| formula | space group | system | functional | remark | result |
|---|---|---|---|---|---|
| GaCaSbO₅ | C2/c, no. 15 | - | ML-r²SCAN | - | me* 0.4 m₀ |
| Ta₈Lu₇HoO₃₂ | C2, no. 5 | - | ML-HSE | 4f levels left out | estimated band gap Eg 5.9 eV |
| (112)-oriented VZnLiO₄ surface | Cmcm, no. 63 | from the bulk band edges | ML-r²SCAN | - | IP 7.7 eV |
| Cr₃Y₂O₈ | C2/m, no. 12 | - | ML-r²SCAN | - | shear modulus μ 70 GPa |